Output of a DFT surrogate for real and hypothetical materials (not simulated directly)

ML-DFT-r2SCAN predicts that the NbPtSi/GaAs(110) interface has an interface energy of 1.27 J/m². ML-DFT-r2SCAN gives the Pd$_{3}$Sn/O-terminated diamond(111) interface an interface energy of -1.00 J/m². ML-DFT-r2SCAN predicts that the ZrOs$_{2}$/InGaP$_{2}$(001) interface has an interface energy of 0.12 J/m². ML-DFT-r2SCAN predicts that the ScH$_{2}$/AlGaN$_{2}$(000$\bar{1}$) interface has an interface energy of -0.40 J/m².